Machine-learning estimates for possibly hypothetical materials

ML-r2SCAN gives Sn8Ca8Sr2Ba7Ge (space group P1) a formation energy of -0.7 eV atom⁻¹.
ML-r2SCAN predicts that Cd3Al on amorphous SiO2 (remark: a learned potential made the glass) has an unrelaxed W_sep of 0.2 J m-2.
ML-r2SCAN+rVV10 predicts that Cu2Si2Ge3Te8 (space group R3m) has a ħω_p of 1.9 eV.
ML-r2SCAN gives K2InRhO4 (space group P2/m) a hole effective mass mp* of 2.9 m_0.
ML-r2SCAN+rVV10 gives amorphous Ga63W20Ta17 oxide (remark: a learned potential made the glass) a dens. of 5.7 g cm⁻³.
ML-r2SCAN predicts that amorphous Mg39Al31Si24Ti6 oxide (remark: a learned potential made the glass) has an energy of formation (E_form) of -3.0 eV atom⁻¹.
ML-r2SCAN gives Nb3Al (space group Pm-3n) a room-temperature resistivity of 100 μΩ-cm.
ML-HSE06 gives V9Ni4O27 (space group P-1) an estimated bandgap of 0.4 eV.